* AgAlSiS₄ (I4̄, tetragonal), Ag_Al center: ML-HSE (remark: further charges may be stable) trap level Et − Ev (-/0) 0.92 eV
* Mo2AlGe3 (P3212): ML-r²SCAN bulk modulus 183 GPa
* HgIn₄As₄Se (R3m, rhombohedral), Hᵢ center: ML-HSE (remark: further charges may be stable) trap level Et − Ev (0/+) 0.30 eV
* CaGaTaO5 (C2/c): ML-HSE estimated band gap 5.34 eV